Table 1. Selected properties of PtC. ML-estimated elastic constant C11: 280 GPa